Neural-network predictions for materials that may not exist

Crystal, Space group, Case, Method, Remark, Ionisation energy [eV]
monocalcium aluminate (CaAl2O4), "Pnma, No. 62", "(010)-oriented surface, from the bulk band edges", ML-HSE06 hybrid DFT, -, 7.05
rubidium bromate (RbBrO3), "Pna21, No. 33", "(100)-oriented surface, from the bulk band edges", ML-r2SCAN meta-GGA, -, 6.37
MgHfF6, P-1, "(11-1) surface, from the bulk band edges", ML-r2SCAN+U, -, 10.83
Ca2PdO4, Cmmm, "(110) surface, from the bulk band edges", ML-HSE06 hybrid DFT, -, 3.64
H10WC12S2O8, P1, "(10-1) surface, from the bulk band edges", ML-r2SCAN meta-GGA, -, 5.57
KErSe2, R-3m, "(0001) surface, from the bulk band edges", ML-r2SCAN+rVV10, 4f levels left out, 1.94
(103)-oriented MoNi2O4 surface, "Fddd, No. 70", from the bulk band edges, ML-HSE06 hybrid DFT, -, 6.08
AgCu2PO4, P4/n, "(100) surface, from the bulk band edges", ML-HSE06 hybrid DFT, -, 6.02